# Learned estimates of DFT results for possibly hypothetical materials (not calculations)

ML-r2SCAN+rVV10 with HSE06 band edges run on film of hexagonal Re(10-10) on 4H-CdBr2(0001) [4H polytype] (remark: this method failed a lab check) finished: n-type Schottky barrier height = 0.18 eV
ML-r2SCAN+rVV10 with HSE06 band edges run on Fm-3m Rh(110) on I4/mmm BaO2(001) (remark: this method failed a lab check) finished: n-type Schottky barrier height = 2.65 eV
ML-r2SCAN+rVV10 with HSE06 band edges run on film of fcc Ag(111) on SnSe(010) (Cmcm) (remark: this method failed a lab check) finished: n-type Schottky barrier height = 0.06 eV
ML-r2SCAN+rVV10 with HSE06 band edges run on film of orthorhombic SrRuO3(101) on monoclinic BiO2(001) (remark: this method failed a lab check) finished: n-type Schottky barrier height = 0.17 eV
ML-r2SCAN+rVV10 with HSE06 band edges run on film of tetragonal W5Si3(110) on tetragonal CaO2(001) (remark: this method failed a lab check) finished: n-type Schottky barrier height = 3.51 eV
ML-r2SCAN+rVV10 with HSE06 band edges run on film of cubic CoAl(110) on rhombohedral GaBO3(10-11) (remark: this method failed a lab check) finished: n-type Schottky barrier height = 2.00 eV
ML-r2SCAN+rVV10 with HSE06 band edges run on film of hexagonal La(0001) on tetragonal CuGaTe2(103) (remark: this method failed a lab check) finished: n-type Schottky barrier height = 0.55 eV
ML-r2SCAN+rVV10 with HSE06 band edges run on film of cubic ScS(100) on cubic Ag3PO4(100) (remark: this method failed a lab check) finished: n-type Schottky barrier height = 0.24 eV